Surrogate-model predictions

- C15 PrPt₂(111) on orthorhombic BaCO₃(001): ML-estimated r²SCAN+rVV10 (remark: this method failed a lab check: work of separation) work of interfacial separation 1.2 J m-2
- rhombohedral CaPtF₆(01-12) on trigonal TiS₂(0001): ML-estimated r²SCAN+rVV10 work of interfacial separation 0.2 J m-2
- Imma BaAg2(112) on P4/mmm FePt(001): ML-estimated r²SCAN+rVV10 work of interfacial separation 2.2 J m-2
- CuZn(110)/B₂O₃(01−11) (trigonal boria type): ML-estimated r²SCAN+rVV10 (remark: this method failed a lab check: a work of adhesion's change between two substrates) work of separation (WoS) 0.3 J m-2
- NaCl-type PaN(111) on hexagonal Ti(10-11): ML-estimated r²SCAN+rVV10 work of interfacial separation 3.5 J m-2
- cubic Ir₃Ge₇(100) on tetragonal MoB(001): ML-estimated r²SCAN+rVV10 work of interfacial separation 2.5 J m-2
- Pt(111) on CdF2(110) (fluorite structure): ML-estimated r²SCAN+rVV10 (remark: this method failed a lab check: a work of adhesion's change between two substrates) work of separation (WoS) 1 J m-2
- cubic LaRh₂(111) on orthorhombic Te₂SO₇(110): ML-estimated r²SCAN+rVV10 (remark: this method failed a lab check: work of separation) work of interfacial separation 1.9 J m-2